Task: estimate the ML model of the study of a defect (r2SCAN+rVV10, against HSE06's band edges) result for Tl at the As position (Tl_As) in LaCd3As3 (#40) (remark: further charges may be stable).
Answer: ΔH_f of the defect at E_F = E_VBM + E_g/2 in its most favorable growth limit 1.65 eV

Q: What does ML-DFT-r2SCAN give for PtPb4/Cd2SeTe (110)?
A: The interface energy per unit area is 0.38 J/m^2.

Task: estimate the ML-DFT-r2SCAN result for an isolated Mo impurity in face-centered cubic rhodium metal.
Answer: enthalpy of solution from the pure element -1.04 eV

Q: What does ML-DFT-HSE06 give for MoOF3 (molybdenum oxytrifluoride) (#14)?
A: The predicted band-gap energy is 2.49 eV.

Task: estimate the ML-r2SCAN+rVV10 result for GaS (0001) on top of Ge (110), fit 2 (remark: this method failed a lab check).
Answer: interface separation energy 0.22 J/m^2

Task: estimate the ML-r2SCAN+rVV10 result for a-Ba0.49Al0.29Si0.16Zr0.06Ox (remark: a learned potential made the glass).
Answer: E-modulus 57 GPa

Q: What does ML-r2SCAN with HSE06 band edges give for WGe2/SiGe (100) (remark: this method failed a lab check)?
A: The φ_Bn is 0.72 eV.

Q: What does ML-r2SCAN+rVV10 give for C7H11NO3S (#9)?
A: The electron effective mass m* is 4.9 m_e.

Task: estimate the ML-r2SCAN+rVV10 result for SrCeAsP (#160).
Answer: modulus of elasticity in shear 37.8 GPa

Task: estimate the ML model of a dielectric-dependent hybrid with spin–orbit coupling result for LaGaO3/NaSbO3 on SrHf0.75Ti0.25O3(001) (remark: this method failed a lab check).
Answer: E_c(second layer) - E_c(first layer) -3.21 eV

Q: What does ML-HSE06 with spin–orbit coupling give for Si0.875Sn0.125/Si0.96875Ge0.03125 on Zn0.8125Cd0.1875S(110) (remark: this method failed a lab check)?
A: The E_c(second layer) - E_c(first layer) is 0.17 eV.

Q: What does ML-DFT-PBEsol give for AuCr2 (Fddd)?
A: The modulus of elasticity in shear is 67 GPa.

Task: estimate the ML-r2SCAN+rVV10 result for I41/amd Mo2N(001) on Fm-3m GeTe(110) (remark: this method failed a lab check).
Answer: interface separation energy 1.88 J/m^2

Task: estimate the ML-DFT-HSE06 result for SrCa2Sc3Sb3 (#71).
Answer: predicted band-gap energy 0.00 eV

Q: What does ML-r2SCAN+U give for Li4CrPaO6 (#5)?
A: The electron effective mass m* is 18.6 m_e.

Task: estimate the ML-DFT-r2SCAN result for Sr2LaScO5 (#123).
Answer: κ_L (avg., isotopically pure, 300 K, r2SCAN-BTE) 2.44 W m-1 K-1